Calculated results with some random noise added

## baddeleyite-type HfO2, Mg–Ta complex (Mg(Hf)–Ta(Hf))
approximate hybrid DFT (HSE06) results
transition level above valence band (-1/-2): 5.33 eV

## rutile SnO2 (P42/mnm), vacancy of O next to a vacancy of Sn
approximate hybrid DFT (HSE06) results
remark: v_O–v_Sn can rearrange into a lower defect; v_Sn can rearrange into a lower defect
binding energy (positive if they attract) (v_O(+2) + v_Sn(-3) → v_O–v_Sn(-1)): 3.97 eV

## h-BN (P63/mmc), Be on B's site next to Be on B's site
approximate hybrid DFT (HSE06) results
binding energy (positive if they attract) (between neutral defects): 0.54 eV

## m-ZrO2, C–Mg complex (C(O)–Mg(Zr))
approximate hybrid DFT (HSE06) results
binding energy (positive if they attract) (C_O(0) + Mg_Zr(-2) → C_O–Mg_Zr(-2)): 0.4 eV

## WSe2 (P63/mmc), Be migration by the interstitial mechanism, bulk 2H, charge +2
approximate DFT (r2SCAN) results
migration barrier (within the (0 0 1) plane): 1.11 eV

## HfZrO4 (Pc), C on O's site next to a vacancy of O, an ordered alloy
approximate hybrid DFT (HSE06) results
binding energy (positive if they attract) (C_O(-2) + v_O(0) → C_O–v_O(-2)): 0.41 eV

## alpha-Al2O3, Ge–vacancy complex (Ge(Al)–V(O))
approximate hybrid DFT (HSE06) results
remark: Ge_Al–v_O can rearrange into a lower defect
binding energy (positive if they attract) (Ge_Al(-2) + v_O(0) → Ge_Al–v_O(-2)): 2.65 eV

## 4H-SiC, Si–Si complex (Si(C)–Si(C))
approximate hybrid DFT (HSE06) results
binding energy (positive if they attract) (Si_C(+1) + Si_C(+1) → Si_C–Si_C(+2)): 1.86 eV

## Si, Sn interstitial migration, doubly positive
approximate DFT (r2SCAN) results
migration barrier (in all three dimensions): 1.3 eV

## HfSiO4 (I41/amd), P on Si's site next to interstitial H
approximate hybrid DFT (HSE06) results
remark: the host may rearrange around P_Si–H_i(-6); some electrons of P_Si–H_i(-6) may be the host's own; P_Si–H_i(-6) may not be converged; some electrons of P_Si(-5) may be the host's own; P_Si(-5) may not be converged
binding energy (positive if they attract) (P_Si(-5) + H_i(-1) → P_Si–H_i(-6)): -0.14 eV

## GaP, N–O complex (N(P)–O(P))
approximate hybrid DFT (HSE06) results
binding energy (positive if they attract) (N_P(0) + O_P(-1) → N_P–O_P(-1)): 0.32 eV

## tetragonal SrTiO3 (I4/mcm), Sc on Ti's site next to a vacancy of O
approximate hybrid DFT (HSE06) results
remark: sensitive to the host's soft mode; the perfect host can distort, which the reference lacks
binding energy (positive if they attract) (Fermi level at the host's own trapped hole's level): -0.71 eV